Approximate values from a learned model for possibly hypothetical materials

* C26Cd2K24N6O14 [No. 2]: ML-r²SCAN+rVV10 formation enthalpy -0.8 eV/atom
* Bi2NiS5 [No. 111]: ML-r²SCAN+rVV10 predicted electronic band gap 0.0 eV
* Ag3MgY2 [No. 164]: ML-r2SCAN meta-GGA shear modulus μ 22 GPa
* bilayer MoO3: ML-r²SCAN+rVV10 (remark: this method failed a lab check) separation work 0.38 J/m2